At the ML-r2SCAN+rVV10 with HSE06 band edges level, the Pt(100)/1L BiOI contact (remark: this method failed a lab check) shows a Schottky barrier Φn of -0.2 eV. At the ML-r2SCAN+rVV10 with HSE06 band edges level, Ti(0001) on top of BaF₂(110) (fluorite type) shows a Schottky barrier Φn of 2.0 eV. At the ML-DFT-r2SCAN level, Ba₃ZrTiZn₃O₁₀ (space group P6₃mc, hexagonal) (remark: without LO-TO splitting) shows a highest phonon wavenumber at q = 0 (without LO–TO splitting) of 783 1/cm. According to ML-DFT-HSE06, NaLuNbAgO₅ (space group P4mm, tetragonal) has a high-frequency dielectric constant of 3.6. According to ML-HSE06 + spin-orbit coupling, the In₀.₈₁₂₅Al₀.₁₂₅Ga₀.₀₆₂₅As–HgCdS (Hg fraction 0.5625) heterointerface, pseudomorphic on In₀.₃₇₅Al₀.₆₂₅Sb(001) (remark: this method failed a lab check) has a band offset VBM(In₀.₈₁₂₅Al₀.₁₂₅Ga₀.₀₆₂₅As) − VBM(Hg₀.₅₆₂₅Cd₀.₄₃₇₅S) of 0.6 eV. According to ML-r2SCAN+rVV10, Fr₂CsAt₃Br₆ (space group R3̄m, rhombohedral) has a hole effective mass of 2.1 m_0. According to ML-DFT-r2SCAN, ZrRhZn (space group P-62m) has a plasma frequency of 3.2 eV. According to ML-r2SCANh, BaAl₉Bi₂Sb₇O (space group R3m, rhombohedral) has a formation energy of -0.5 eV per atom. At the ML-r2SCAN+rVV10 level, Cs₅NpS₆ (space group P321, trigonal) shows an isotopically pure average lattice thermal conductivity at room temperature (r2SCAN, BTE) of 0.6 W m⁻¹ K⁻¹. At the ML-r2SCAN+rVV10 level, SnB₄S₇ (space group Pmn2₁, orthorhombic) shows a conduction-band effective mass of 0.6 m_0. At the ML-r2SCAN+rVV10 level, CaSrS2 (space group R-3m) (remark: without LO-TO splitting) shows a highest phonon wavenumber at q = 0 (without LO–TO splitting) of 281 1/cm. At the ML-DFT-HSE06 level, the (111) surface plane of K₂CaUS₄ (space group P2/m, monoclinic) (from the bulk band edges) shows an E_vac − E_VBM of 4.6 eV. According to ML-r2SCAN with HSE06 band edges, Ti2Ga on AlGaN2(0001) (remark: this method failed a lab check) has a Schottky barrier Φn of 0.8 eV. According to ML-r2SCAN+rVV10, orthorhombic GeAsSe(001) covered by tetragonal CaO₂(001) (remark: this method failed a lab check) has a work per unit area to separate the interface into two free surfaces of 0.3 J/m^2. According to ML-r2SCAN with HSE06's shift, amorphous (La₂O₃)₀.₂₅₈(SiO₂)₀.₄₉₁(ZrO₂)₀.₂₅₂ (remark: a learned potential made the glass; this method failed a lab check) has a predicted optical band gap (Tauc) of 5.7 eV. At the ML-r2SCAN+D3 level, amorphous As22Sb15Ge10Te43Se10 (remark: a learned potential made the glass) shows a ΔE_form of 0.0 eV per atom.